## SrLaZr₆In (space group #186)
ML-DFT-PBEsol results
shear modulus μ: 30.7 GPa

## RhO2 on N-terminated diamond(110)
ML-DFT-r2SCAN results
interfacial energy: 2.80 J/m^2

## bcc Mo(110) on top of monoclinic Ta₂O₅(100)
ML-r2SCAN+rVV10 results
remark: this method failed a lab check
work of separation per unit area: 2.08 J/m^2

## BeGa₄SiS₉ (space group #31)
ML-DFT-HSE06 results
estimated electronic band gap: 3.19 eV

## KNbO₃/Ba₀.₅Sr₀.₅Hf₀.₂₅Ti₀.₇₅O₃ heterojunction, coherently strained to (001)-oriented Ba₀.₅Ca₀.₅HfO₃
an ML model of a dielectric-dependent hybrid with spin–orbit coupling results
remark: this method failed a lab check
VBO (KNbO₃ relative to Ba₀.₅Sr₀.₅Hf₀.₂₅Ti₀.₇₅O₃): 0.12 eV

## wurtz-stannite Cu₂MgSiS₄(010)/rock-salt LuN(100)
ML-r2SCAN+rVV10 with HSE06 band edges results
VBO (Cu₂MgSiS₄ relative to LuN): -1.19 eV

## Ca₃Nb₂Se₃S₂O₂₀ (space group #4)
ML-DFT-r2SCAN results
electron effective mass: 7.6 m_e

## amorphous Al₀.₅Si₀.₅O₁.₀₇N₀.₄₆/GaN insulator-semiconductor interface
ML-r2SCAN with hybrid band edges results
remark: a learned potential made the glass; this method failed a lab check
electron tunneling barrier: 2.92 eV

## orthorhombic Ca₃SiO(001)/trigonal ZrSe₂(0001), fit 2
ML-r2SCAN+rVV10 with HSE06 band edges results
VBO (Ca₃SiO relative to ZrSe₂): 0.87 eV

## Cs₂C₂O₄ (cesium oxalate) (space group #14)
ML-r2SCAN and PBEsol+U results
optical permittivity ε_opt: 2.56

## Sr₂Ce₇O₁₆ (space group #148), (112̄3) face, from the bulk band edges
ML-DFT-r2SCAN results
ionisation energy: 6.18 eV

## amorphous As₃₉S₃₇Se₂₄
ML-r2SCAN with HSE06's shift results
remark: a learned potential made the glass; this method failed a lab check
estimated optical band gap Eg from the Tauc plot: 1.82 eV

## Cu13Mo3Ge2 (space group P-6m2), (0001) surface
ML-RPBE results
DFT (RPBE) adsorption energy for H*: -0.30 eV

## PdTa₄P₈ (space group #194)
ML-DFT-r2SCAN results
B0: 160 GPa

## La₇Nb₄AgO₂₁ (space group #195)
ML-DFT-r2SCAN results
estimated electronic band gap: 2.98 eV

## Re₄Si₃ (space group #129)
ML-r2SCAN, quasi-harmonic to first order results
direction-averaged linear expansion coefficient αL(300 K) computed with the r2SCAN functional: 5.8 ppm/°C